Calculated results with some random noise added

Q: What does approximate HSE give for the complex formed by a Zr-on-Ga substitution and a Zn-on-Ga substitution in beta-Ga2O3 (C2/m, #12)?
A: The E_bind (E_F at midgap, > 0 is attractive) is 0.51 eV.

Q: What does approximate HSE give for the complex formed by a Si-on-B substitution and a Mg-on-B substitution in hexagonal BN (remark: the host may rearrange around Mg_B–Si_B(-1))?
A: The E_bind ((Mg(B)-Si(B))′ from Mg(B)′ + Si(B)^{×}, > 0 is attractive) is 1.09 eV.

Task: estimate the approximate r²SCAN result for migration of the K interstitial in AlN (P63mc, #186) (wurtzite, singly positive) (remark: r2SCAN's barrier changed by +0.34 eV from the smaller supercell to the larger, so it may not be converged in the cell's size).
Answer: 2D migration barrier in the (0 0 1) plane 1.04 eV

Task: estimate the approximate HSE result for the complex formed by a Mn-on-Ga substitution and a B-on-Ga substitution in hexagonal GaN.
Answer: E_bind ((B(Ga)-Mn(Ga))′ from B(Ga)^{×} + Mn(Ga)′, > 0 is attractive) 0.09 eV